Surrogate-model predictions

* ErMg(100)/Ir2P(110) stack: ML-estimated r²SCAN+rVV10 work of separation 4.25 J/m²
* Zn3P2(001)/SrO(100) stack: ML-estimated r²SCAN+rVV10 work of separation 0.78 J/m²
* PaAs(100)/Al4C3(0001) stack: ML-estimated r²SCAN+rVV10 (remark: this method failed a lab check: work of separation) work of separation 0.96 J/m²
* R-3m Ti8C5(01-15) on P6/mmm MgB2(10-10): ML-estimated r²SCAN+rVV10 work of separation 5.03 J/m²